Ni6TmSi4 (space group P-6m2) / ML-r²SCAN / bulk modulus 190 GPa
LaY2S3 (space group Immm) / ML-r²SCAN / estimated band gap 0.00 eV
FrTaGaF<sub>9</sub> (space group P-6c2), Ga monovacancy / ML-DD-RSH-CAM (remark: further charges may be stable) / transition level above valence band (+1/0) 3.81 eV
(0001) ordered Hf<sub>0.2</sub>Ti<sub>0.8</sub>C surface (space group R-3m) / ML-r²SCAN / work function 3.46 eV